{"formula": "Sn4(C2O4)(TaO4)2", "sg": "P41212", "xc": "ML-HSE06 hybrid DFT", "predicted band gap [eV]": 3.51}
{"formula": "triclinic Cs5KGe2O7", "sg": "P-1, No. 2", "xc": "ML-r2SCAN meta-GGA", "shear modulus [GPa]": 11.7}
{"formula": "Sb2Te3 monolayer/Ta(111) interface", "xc": "ML-r2SCAN+rVV10 with HSE06 band edges", "remark": "this method failed a lab check", "electron barrier [eV]": 0.02}
{"formula": "a-Hf0.57Si0.25Y0.18O1.91", "xc": "ML-r2SCAN+rVV10", "remark": "a learned potential made the glass", "density [g/cm³]": 6.96}
{"formula": "cubic K2PbGe(NO2)6", "sg": "Fm-3, No. 202", "case": "(100) slab, from the bulk band edges", "xc": "ML-HSE06 hybrid DFT", "ionization energy [eV]": 6.65}
{"formula": "cubic pyrochlore terbium pyrogermanate", "xc": "ML-r2SCAN meta-GGA", "static permittivity": 17.1}
{"formula": "Sc(0001) bonded to K-terminated KMgF3(001)", "xc": "ML-r2SCAN+rVV10", "remark": "this method failed a lab check", "work of separation [J/m²]": 0.49}
{"formula": "YOH", "sg": "R-3m", "case": "H migration by the vacancy mechanism, charge: -1, path: the easiest", "xc": "ML-r2SCAN on a learned potential's paths", "migration barrier [eV]": 0.96}
{"formula": "amorphous Mg59Al34Si7 oxide", "xc": "ML-r2SCAN meta-GGA", "remark": "a learned potential made the glass", "formation energy [eV/atom]": -2.94}
{"formula": "K2ZnB4N4H20", "sg": "I41/a", "xc": "ML-r2SCAN meta-GGA", "shear modulus [GPa]": 5.4}
{"formula": "orthorhombic LiSr2Cu2", "sg": "Cmmm, No. 65", "xc": "ML-r2SCAN meta-GGA", "predicted band gap [eV]": 0.00}
{"formula": "triclinic Al2CoS3", "sg": "P-1, No. 2", "xc": "ML-r2SCAN+rVV10", "mean electron mass [m_e]": 2.59}
{"formula": "amorphous Nb50Ti29Si21 oxide", "xc": "ML-r2SCAN+rVV10", "remark": "a learned potential made the glass", "density [g/cm³]": 3.77}
{"formula": "In0.1875Ga0.8125As0.625Sb0.375/InP heterojunction on a (001) GaSb substrate", "xc": "ML-HSE06 + spin-orbit coupling", "remark": "this method failed a lab check", "electron barrier from the first layer into the second [eV]": 0.18}
{"formula": "orthorhombic SrAu2In2", "sg": "Pnma, No. 62", "case": "neutral V_{Au} defect, Au-rich", "xc": "ML-r2SCAN meta-GGA", "defect formation energy [eV]": 1.07}
{"formula": "tetragonal TlAgMgCdS4", "sg": "I-4, No. 82", "case": "(100) slab", "xc": "ML-r2SCAN meta-GGA", "surface energy [J/m2]": 0.56}
{"formula": "trigonal SrGeTeO6(11-22) covered by bct In(101)", "xc": "ML-r2SCAN+rVV10 with HSE06 band edges", "remark": "this method failed a lab check", "electron barrier [eV]": 1.18}
{"formula": "In0.5625Al0.0625Ga0.375As/In0.8125Al0.1875P heterojunction on a (001) AlP substrate", "xc": "ML-HSE06 + spin-orbit coupling", "remark": "this method failed a lab check", "hole barrier from the first layer into the second [eV]": 0.66}
{"formula": "triclinic Ta2V4O9", "sg": "P-1, No. 2", "xc": "ML-HSE06 hybrid DFT", "electronic permittivity": 6.06}
{"formula": "triclinic SrInAl", "sg": "P-1, No. 2", "xc": "ML-r2SCAN meta-GGA", "bulk modulus [GPa]": 41.6}
{"formula": "orthorhombic LaCoIn2", "sg": "Pbcm, No. 57", "case": "(010) slab", "xc": "ML-r2SCAN meta-GGA", "work function [eV]": 3.33}
{"formula": "Pd/Ge(100) Schottky junction", "xc": "ML-r2SCAN meta-GGA", "interface energy [J/m²]": -2.51}
{"formula": "tetragonal Rb3Mn2Cl7", "sg": "I4/mmm, No. 139", "case": "(001) slab", "xc": "ML-r2SCAN meta-GGA", "surface energy [J/m2]": 0.11}
{"formula": "2L-CdIn2Te4", "xc": "ML-r2SCAN+rVV10", "remark": "this method failed a lab check", "work of separation [J/m²]": 0.267}